* film of Ga(010) on YVO₄(110): ML-r2SCAN+rVV10 (remark: this method failed a lab check) work of separation (WoS) 0.6 J m-2
* TiN(001) on PtCoO2(01−12) (delafossite structure): ML-r2SCAN+rVV10 (remark: this method failed a lab check) work of separation (WoS) 2.2 J m-2
* film of Ni(001) on Mo-ended Mo₃Si(001): ML-r2SCAN+rVV10 (remark: this method failed a lab check) work of separation (WoS) 4.5 J m-2
* film of V(110) on LiTaO₃(101̄0): ML-r2SCAN+rVV10 (remark: this method failed a lab check) work of separation (WoS) 2.4 J m-2
* film of Au(111) on LiNbO₃(112̄0): ML-r2SCAN+rVV10 (remark: this method failed a lab check) work of separation (WoS) 0.6 J m-2
* film of Cr(110) on RuSi(110): ML-r2SCAN+rVV10 (remark: this method failed a lab check) work of separation (WoS) 4.3 J m-2
* NiAl(110) on Ti-ended Ti2AlC(0001) (211 MAX structure): ML-r2SCAN+rVV10 (remark: this method failed a lab check) work of separation (WoS) 4.3 J m-2
* film of RuAl(110) on Ti₂N(111): ML-r2SCAN+rVV10 (remark: this method failed a lab check) work of separation (WoS) 3.6 J m-2
* film of Cd(0001) on Mo₂C(110): ML-r2SCAN+rVV10 (remark: this method failed a lab check) work of separation (WoS) 2.4 J m-2
* film of Ce(001) on O-ended PtCoO₂(0001): ML-r2SCAN+rVV10 (remark: this method failed a lab check) work of separation (WoS) 5.2 J m-2
* film of Pt(111) on W₂C(111): ML-r2SCAN+rVV10 (remark: this method failed a lab check) work of separation (WoS) 4.2 J m-2
* Na(110) on PbWO4(101) (scheelite structure): ML-r2SCAN+rVV10 (remark: this method failed a lab check) work of separation (WoS) 0.6 J m-2
* film of Ru(0001) on NbB(111): ML-r2SCAN+rVV10 (remark: this method failed a lab check) work of separation (WoS) 5.1 J m-2
* film of Ca(111) on NaCl(001): ML-r2SCAN+rVV10 (remark: this method failed a lab check) work of separation (WoS) 0.2 J m-2
* NiAl(110) on SnO2(101) (rutile structure): ML-r2SCAN+rVV10 (remark: this method failed a lab check) work of separation (WoS) 2.3 J m-2
* CuZn(110) on N-ended Ta2N(0001) (ε-Fe2N structure): ML-r2SCAN+rVV10 (remark: this method failed a lab check) work of separation (WoS) 1.7 J m-2
* Sb(0001) on Ni2Si(210) (Co2Si structure): ML-r2SCAN+rVV10 (remark: this method failed a lab check) work of separation (WoS) 1.3 J m-2
* W(110) on LaScO3(100) (orthorhombic perovskite structure): ML-r2SCAN+rVV10 (remark: this method failed a lab check) work of separation (WoS) 2.0 J m-2
* film of Ga(010) on CoSi₂(111): ML-r2SCAN+rVV10 (remark: this method failed a lab check) work of separation (WoS) 2.4 J m-2
* film of Pb(111) on BeO(101̄0): ML-r2SCAN+rVV10 (remark: this method failed a lab check) work of separation (WoS) 0.4 J m-2
* film of Cu(111) on TiSi(110): ML-r2SCAN+rVV10 (remark: this method failed a lab check) work of separation (WoS) 2.9 J m-2
* film of CuPd(110) on Sc₂O₃(110): ML-r2SCAN+rVV10 (remark: this method failed a lab check) work of separation (WoS) 1.3 J m-2
* RuAl(110) on PbF2(111) (fluorite structure): ML-r2SCAN+rVV10 (remark: this method failed a lab check) work of separation (WoS) 0.9 J m-2
* film of AgMg(110) on ε-TaN-type TaN(101̄1): ML-r2SCAN+rVV10 (remark: this method failed a lab check) work of separation (WoS) 2.1 J m-2